Surrogate-model predictions

With ML-r2SCAN+rVV10, we obtain for tetragonal SrGa4(101)/fcc Ag(110) an interfacial work of separation of 1.9 J m-2.

With ML-r2SCAN+rVV10, we obtain for hexagonal Nb2AlC(0001)/cubic ZrRh3(100) an interfacial work of separation of 5.9 J m-2.

Calculations on Fm-3m NbC(100) on P63/mmc La(0001) with ML-r2SCAN+rVV10 yield an interfacial work of separation of 2.5 J m-2.

Calculations on Pm-3m RuAl(110) on Fm-3m CdF2(110) with ML-r2SCAN+rVV10 (remark: this method failed a lab check: work of separation) yield an interfacial work of separation of 1.5 J m-2.

With ML-r2SCAN+rVV10, we obtain for TiSi2(001) [Fddd]/cubic CdS(111)A (remark: this method failed a lab check: work of separation) an interfacial work of separation of 1.3 J m-2.

Calculations on bcc Mo(110)/tetragonal Si3Ge(210) [diamond structure (310)] with ML-r2SCAN+rVV10 (remark: this method failed a lab check: work of separation) yield an interfacial work of separation of 3.6 J m-2.

With ML-r2SCAN+rVV10, we obtain for rock-salt NdS(100)/cubic Nb3Ge(100) an interfacial work of separation of 1.8 J m-2.

With ML-r2SCAN+rVV10, we obtain for body-centered tetragonal In(101)/cubic HfW2(100) an interfacial work of separation of 3.5 J m-2.

With ML-r2SCAN+rVV10, we obtain for P-3m1 PtSe2(0001) on P-3m1 La2O2Se(01-11) (remark: this method failed a lab check: work of separation) an interfacial work of separation of 0.4 J m-2.

Calculations on orthorhombic Bi2O2S(021)/rock-salt CdO(100) with ML-r2SCAN+rVV10 yield an interfacial work of separation of 0.6 J m-2.

With ML-r2SCAN+rVV10, we obtain for scheelite CaWO4(101)/rhombohedral CdCl2(0001) an interfacial work of separation of 0.3 J m-2.

Calculations on P-4m2 InGaSb2(100) [zincblende (110)] on Fm-3m CdF2(110) with ML-r2SCAN+rVV10 yield an interfacial work of separation of 0.6 J m-2.